* Ac4Al4CuSn4Rh7 (space group No. 156): ML-r²SCAN Im ε_inter at ħω = 1.5 eV 18
* Sr3La9In16Ag2Au6 (space group R-3m): ML-r²SCAN Im ε_inter at ħω = 1.5 eV 31
* InMg2Ag3 (space group No. 123): ML-r²SCAN Im ε_inter at ħω = 1.5 eV 26
* NaFe6As6 (space group No. 12): ML-r²SCAN Im ε_inter at ħω = 1.5 eV 22
* Sc2CuAu4Ag (space group R-3m): ML-r²SCAN Im ε_inter at ħω = 1.5 eV 13
* Y3Ta16Tc2Rh2 (space group No. 46): ML-r2SCAN+rVV10 Im ε_inter at ħω = 1.5 eV 32
* Ca8Ir2PdPt (space group Pmmm): ML-r²SCAN Im ε_inter at ħω = 1.5 eV 24
* Ca3Pt2As3 (space group No. 63): ML-r²SCAN Im ε_inter at ħω = 1.5 eV 12
* TaW3Te6Se2 (space group No. 25): ML-r2SCAN+rVV10 Im ε_inter at ħω = 1.5 eV 5.1
* Sn8C4O3 (space group No. 12): ML-r²SCAN Im ε_inter at ħω = 1.5 eV 9
* Ag2Pt4Zn3Sn (space group P-4m2): ML-r²SCAN Im ε_inter at ħω = 1.5 eV 20
* Nb3Al4Rh (space group R-3m): ML-r²SCAN Im ε_inter at ħω = 1.5 eV 30
* Au3Co (space group No. 166): ML-r²SCAN Im ε_inter at ħω = 1.5 eV 28
* Sr2Ca2Ga3Bi6Au3 (space group No. 189): ML-r2SCAN+rVV10 Im ε_inter at ħω = 1.5 eV 22
* Hf8Al3Ga9Os4 (space group P63/mmc): ML-r²SCAN Im ε_inter at ħω = 1.5 eV 28
* CrMg (space group No. 129): ML-r²SCAN Im ε_inter at ħω = 1.5 eV 30